Note: every value here is a machine-learned estimate of the named method's result; none was calculated or measured. Some random noise has been added.

Note on titanium aluminide (101)/Pd-terminated PdCoO₂(0001) (delafossite type) with Zr at a dose of 5.8e14 cm^-2 between film and substrate (remark: not checked against measurements): separation energy per unit area (after relaxation, impurity kept on the side that minimizes the energy) with ML-estimated DFT-r2SCAN is 2.5 J/m2.
The value we adopt for the ML-estimated DFT-r2SCAN relaxed work of adhesion of the tantalum(110)/titanium monoboride (101) (FeB type) interface after the addition of B at an areal density of 13.0 nm^-2 (remark: not checked against measurements) is about 4.6 J/m2.
ML-estimated DFT-r2SCAN relaxed interfacial work of separation for CuPd(110) bonded to germanium dioxide (110) (rutile structure) with 1/4 ML of H in between (remark: not checked against measurements): 0.7 J/m2.
In the ML-estimated DFT-r2SCAN description of an overlayer of bismuth(0001) on yttrium hexaboride (111) (calcium hexaboride type) with 13.0 atoms/nm² of P at the buried interface (remark: not checked against measurements), the interfacial work of separation is 0.3 J/m2.
With ML-estimated r²SCAN+rVV10, the relaxed work of separation for scandium oxide (110) (bixbyite type) coated with barium(110), with 8.1 Si atoms per square nanometre at the boundary (remark: this method failed a lab check: a work of adhesion's change between two substrates) is 0.91 J/m2.
Our ML-estimated DFT-r2SCAN estimate of the interfacial work of separation (both surfaces relaxed, impurity retained by the one that binds it more strongly) for the interface between potassium(110) and Ta-terminated tantalum nitride (0001) (tungsten carbide structure) containing H at an areal density of 3.4 nm^-2 (remark: not checked against measurements) is 1.1 J/m2.
If ML-estimated DFT-r2SCAN is used for titanium(0001) on Sr-terminated strontium hafnate (010) (orthorhombic perovskite type) with a sheet density of 1.0e15 C atoms per cm² between them (remark: not checked against measurements), the resulting relaxed separation work (lower of the values for leaving the impurity on the film or on the substrate) is about 0.6 J/m2.
As for the iridium(001)/titanium dioxide (100) (rutile structure) interface with a sheet density of 9.9e14 Cl atoms per cm² (remark: not checked against measurements), the relaxed work of adhesion with ML-estimated DFT-r2SCAN comes out at about 0.2 J/m2.
In ML-estimated r²SCAN+rVV10, the relaxed separation energy per unit area associated with germanium dioxide (110) (rutile structure) covered first with C at a dose of 7.0e14 cm^-2 and then with osmium(0001) (remark: this method failed a lab check: a work of adhesion's change between two substrates) is about 1.7 J/m2.
Using ML-estimated DFT-r2SCAN, we find that the work of adhesion (energy per area to part the interface into relaxed surfaces, leaving the impurity where the energy is lower) for a film of gold(001) on nickel monosilicide (011) (MnP type) with 8.1e14 atoms/cm² of Cl at the interface (remark: not checked against measurements) is about 0.1 J/m2.
The relaxed work of separation (impurity left on the energetically preferred surface) for tantalum(110) bonded to TiAl-terminated Ti₃AlN(001) (antiperovskite type) with 5.9e14 F atoms per square centimetre in between (remark: not checked against measurements), according to ML-estimated DFT-r2SCAN, is about 1.8 J/m2.
According to ML-estimated r²SCAN+rVV10, the relaxed film-substrate work of separation for lithium fluoride (001) (rock salt type) coated with cobalt(0001), with S at 4.8 atoms per nm² at the boundary (remark: this method failed a lab check: a work of adhesion's change between two substrates) equals 0.4 J/m2.
The work of separation after relaxation that ML-estimated DFT-r2SCAN assigns to S-terminated Ti₂SC(0001) (211 MAX type) coated with niobium(110), with 4.5 atoms of Si per square nanometre at the boundary (remark: not checked against measurements) is 0.8 J/m2.
The film-substrate work of separation (including relaxation, with the impurity remaining on the surface where it is more stable) that ML-estimated r²SCAN+rVV10 assigns to the ruthenium(0001)/molybdenum dioxide (100) (tugarinovite type) junction incorporating 8.5 atoms of N per square nanometre (remark: this method has passed no lab check, and failed one on pairs that react) is 2.1 J/m2.
With the ML-estimated DFT-r2SCAN functional, the relaxed separation energy per unit area for the interface between nickel(111) and zirconia(001) (tetragonal zirconia structure) containing C at a dose of 1.3e15 cm^-2 (remark: not checked against measurements) works out to about 0.05 J/m2.
